Estimates, from a fitted model

ML-estimated modulus of compression [GPa]:
P0.06Ta0.94N0.927 (P-6m2): 353
Sc5S6: 92
MgCr2Se4: 74
CsH2SO3: 17.1
Na3YRu3O9: 145
CaMn0.96Cs0.04F6: 21.2
Fe1.63Al0.37: 140
La2CuIrS6: 89
AgGaSn2: 62
SrH9Mn: 32.3
Sr3B6Cl2O11: 69
Sm1.98Bi0.02Ir2O7: 199
LaWClO4: 65
SrAgO2: 93
Pt2Mo3N: 376
Eu4P6H3C3O18: 49.1
TiC0.9212N0.0588: 245
EuAg12Cl3Se6: 50
Tm0.96Te0.99S0.01: 66
O3As11: 21.8
ReFeGe: 221
Hf2B3: 236
Cs4Cu3Tc2Br3F15: 17.9
Ti3N4 (P63/m, no. 176): 235